Surrogate-model predictions

[estimated HSE06] diamond, Sc_C-Sn_C complex: Fermi-level-dependent binding energy at the valence band's top = 4.34 eV